Surrogate-model predictions

{"compound": "HfO2", "space_group": "Pca2_1, orthorhombic", "system": "vanadium interstitial defect adjacent to a Br-on-O substitution", "method": "ML-predicted DFT-HSE06", "remark": "shallow levels aren't counted", "transition level above valence band (-2/-3) [eV]": 5.62}
{"compound": "wurtzite GaN", "system": "Y_Ga-La_Ga associate", "method": "ML-predicted DFT-HSE06", "binding energy (positive if they attract) (La_Ga(+1) + Y_Ga(0) → La_Ga–Y_Ga(+1)) [eV]": 0}
{"compound": "4H-SiC", "system": "P_Si-Ag_C associate", "method": "ML-estimated DFT-HSE06", "remark": "shallow levels aren't counted", "transition level above valence band (+1/0) [eV]": 0.94}
{"compound": "Si-I", "system": "vanadium interstitial defect adjacent to a substitutional As dopant", "method": "ML-DFT-HSE06", "binding energy (positive if they attract) (between neutral defects) [eV]": 0.49}
{"compound": "beta-Ga2O3", "system": "Se_O-Ge_Ga associate", "method": "ML-DFT-HSE06", "remark": "shallow levels aren't counted", "transition level below conduction band (+3/+1) [eV]": 3.21}
{"compound": "monoclinic ZrO2", "system": "Ni_i-Ba_Zr associate", "method": "ML-predicted DFT-HSE06", "remark": "shallow levels aren't counted", "transition level above valence band (+3/+2) [eV]": 0.74}
{"compound": "quartz (SiO2)", "space_group": "P3_221, trigonal", "system": "Li_i-Be_i associate", "method": "ML-predicted DFT-HSE06", "binding energy (positive if they attract) (Be_i(+2) + Li_i(+1) → Be_i–Li_i(+3)) [eV]": -1.65}
{"compound": "β-Si3N4", "system": "Cr_i-Si_N associate", "method": "surrogate DFT-HSE06", "remark": "shallow levels aren't counted", "transition level above valence band (+2/+1) [eV]": 2.03}
{"compound": "sapphire (Al2O3)", "system": "Y_Al-Sn_Al associate", "method": "ML-DFT-HSE06", "binding energy (positive if they attract) (Sn_Al(+1) + Y_Al(0) → Sn_Al–Y_Al(+1)) [eV]": 0.12}
{"compound": "HfZrO4", "space_group": "Pc", "system": "P on Hf's site next to P on O's site, an ordered alloy", "method": "ML-predicted DFT-HSE06", "binding energy (positive if they attract) (P_Hf(-3) + P_O(-1) → P_Hf–P_O(-4)) [eV]": 0.59}
{"compound": "CaF2", "space_group": "Fm-3m", "system": "Mo migration by the interstitial mechanism, fluorite-type, charge +2", "method": "surrogate DFT-HSE06", "migration barrier [eV]": 2.14}